To the reader: each result here is what a machine-learned model estimates the named functional would give, not a calculation or measurement. Some random noise has been added.

Evaluating the binding energy (positive if they attract) (between neutral defects) for Cl on N's site next to Li on B's site in h-BN (P63/mmc) with estimated HSE06 hybrid DFT gives about 8.5 eV.
The estimated HSE06 hybrid DFT data give the binding energy (neutral pair from neutral constituents, energy released on pairing) for Al in an interstitial position complexed with Al in an interstitial position in h-BN as 2.8 eV.
Method: estimated HSE06 hybrid DFT; property: neutral-pair binding energy (positive when the pair is more stable than its separate neutral parts); structure: a defect pair in 1L-MoS2 with an added Pd atom on top of the layer next to C on the S sublattice; value: about 2.3 eV.
The short answer is that the estimated HSE06 hybrid DFT association energy (energy released on pairing, with all species neutral) for H occupying one Se site as a nearest neighbour of a single Cu atom replacing Mo in 1L-MoSe2 is 1.7 eV.
This section concerns the Fe-Ti pair (Fe_i–Ti_i) in α-quartz GeO2, whose binding energy (positive if they attract) (between neutral defects) in estimated HSE06 hybrid DFT is -0.16 eV.
In the estimated HSE06 hybrid DFT description of the complex formed by a ruthenium-on-silicon substitution and an aluminum interstitial in HfO₄Si (No. 141), the binding energy Eb for neutral defects (positive means attraction) is 6.54 eV.
For the binding energy (positive if they attract) (between neutral defects) of Li on Ga's site next to interstitial Pd in wurtzite GaN (P63mc), estimated HSE06 hybrid DFT yields 4.6 eV.
The estimated HSE06 hybrid DFT number for the E_b (positive if bound) for neutral pair from neutral constituents of the Pd-W pair (Pd_i–W_i) in 4H-SiC is 2.28 eV.
At the estimated HSE06 hybrid DFT level, the binding energy (positive if they attract) (between neutral defects) for a H-for-Te substitution paired with a vanadium interstitial in zinc blende CdTe is 2.1 eV.
The estimated HSE06 hybrid DFT data give the binding energy (positive if they attract) (between neutral defects) for S on O's site next to interstitial C in wurtzite BeO (P63mc) as 0.2 eV.
For the Li–In complex (Li<sub>C</sub>–In<sub>C</sub>) in cubic C (#227), the estimated HSE06 hybrid DFT pair binding energy (neutral pair from neutral constituents, > 0 is attractive) is about 6.5 eV.
Turning to the Zn(i)–Zn(i) complex in fluorite ceria, the estimated HSE06 hybrid DFT E_bind (energy released on pairing) for neutral pair from neutral constituents amounts to 1.05 eV.
Our estimated HSE06 hybrid DFT estimate of the pairing energy (neutral defects, positive if bound) for Br on O's site next to Te on O's site in rutile TiO2 (P42/mnm) is -0.18 eV.
We report the estimated HSE06 hybrid DFT binding energy (positive if they attract) (between neutral defects) for the complex formed by a vacancy on the La sublattice and a Pt-on-Al substitution in rhombohedral AlLaO3 as 1.2 eV.
